Values estimated by a neural network for real and hypothetical materials (not first-principles results):

According to ML-HSE06 hybrid DFT, Cl on Se's site in SiAs4Se8 [F-43m] (remark: further charges may be stable) has a trap level Et − Ev (+1/0) of 1.03 eV.

According to ML-r2SCAN+rVV10 with HSE06 band edges, Te on Se's site in Rb2Se2 [P-62m] (remark: further charges may be stable) has a trap level Et − Ev (+1/0) of 0.30 eV.

At the ML-r2SCAN with HSE06 band edges level, a W_{Sb} center in Sr₃Ga₃SbSi₂O₁₄ [#150] (remark: further charges may be stable) shows a trap level Et − Ev (+1/0) of 4.17 eV.

At the ML-HSE06 hybrid DFT level, a Pm_{Sr} center in Sr₄RhTaO₈ [#65] (remark: further charges may be stable; 4f levels left out) shows a trap level Et − Ev (+1/0) of 2.90 eV.

According to ML-HSE06 hybrid DFT, a Hᵢ center in Ag₂GaAlO₄ [#164] (remark: further charges may be stable) has a trap level Et − Ev (+1/0) of 2.28 eV.

At the ML-r2SCAN+rVV10 with HSE06 band edges level, Al on Ca's site in CaAl2Te4 [P4/nbm] (remark: further charges may be stable) shows a trap level Et − Ev (+1/0) of 0.80 eV.

At the ML-r2SCAN with HSE06 band edges level, interstitial O in ZrGeO4 [I41/a] (remark: further charges may be stable) shows a trap level Et − Ev (+1/0) of 1.18 eV.

At the ML-r2SCAN+rVV10 with HSE06 band edges level, a Sbᵢ center in ordered Ga₀.₂Al₀.₈Sb [#44] (remark: further charges may be stable) shows a trap level Et − Ev (+1/0) of 0.53 eV.

At the ML-DD-RSH-CAM level, interstitial Li in Ga4ZrO8 [C2/m] (remark: further charges may be stable) shows a trap level Et − Ev (+1/0) of 6.02 eV.

According to ML-r2SCAN with HSE06 band edges, a Hᵢ center in Li₄CrGeO₆ [#5] (remark: further charges may be stable) has a trap level Et − Ev (+1/0) of 1.92 eV.

According to ML-HSE06 hybrid DFT, Ge vacancy in Ge9Si [Cmcm] (remark: further charges may be stable) has a trap level Et − Ev (+1/0) of 0.01 eV.

According to ML-r2SCAN+rVV10 with HSE06 band edges, Ga on Mg's site in CuMg2InS4 [I-42m] (remark: further charges may be stable) has a trap level Et − Ev (+1/0) of 2.31 eV.